A fitted model's guesses for possibly hypothetical materials (not simulated directly):

La3In4Fe8Si7Mo4C6 in P3m1, No. 156 was studied in ML-DFT-r2SCAN, where its Fermi-level density of states equals 0.347 per eV per atom.
Within ML-DFT-r2SCAN, Cr3LaSi2 in P6/mmm, No. 191 is found to have an ε″(633 nm) of 20.8.